Machine-learning estimates for real and hypothetical materials (not calculations).

With ML-DFT (r2SCAN), we obtain for the Lu-Ni-Zn compound Lu$_{2}$Ni$_{2}$Zn (#71) a cohesive energy of 4.37 eV/atom. Calculations on the Li-Ba-Ru compound Li$_{2}$BaRu$_{3}$ (#191) with ML-DFT (r2SCAN) yield a cohesive energy of 3.81 eV/atom.